Properties of SmNaK2Cl6
ML-estimated band gap: 6.10 electron-volts